Sc9Co4Ga2Ba in P4/mmm | ML-r²SCAN | formation energy: -0.30 eV/atom
In0.4375Al0.125Ga0.4375As/In0.4375Al0.0625Ga0.5As heterojunction grown on GaAs(001) | ML-HSE06 with spin–orbit coupling (remark: this method failed a lab check) | hole barrier from the first layer into the second: -0.04 eV